Properties predicted by machine learning for known or invented materials

In0.4375Ga0.5625As0.0625P0.9375–GaP heterointerface, strained to Si0.25Ge0.75 (001) by ML-HSE06 with spin–orbit coupling (remark: this method failed a lab check) -> valence band discontinuity ΔE_v (positive if higher in the first layer) -0.10 eV
O4SnTi (I4_1md), point defect Cl_O by ML-r2SCAN with HSE06 band edges (remark: further charges may be stable) -> ε(0/+1) − E_v 3.21 eV
Nb2O9Sr4 (P-3m1) by ML-DFT (r2SCAN) -> average electron effective mass 1.94 m₀
amorphous SiC0.771N0.312 (ρ = 2.613 g/cm³) by ML-r2SCAN+rVV10 (remark: a learned potential made the glass) -> elastic modulus (E) 235 GPa